Output of a DFT surrogate (not simulated directly)

[ML-DFT-r2SCAN] La2Sc3NiAgS8 in Pnma: hole mass = 2.13 m_e
[an ML model of a learned potential] amorphous Si80Ta13Ti7 oxide: density = 2.85 g/cm³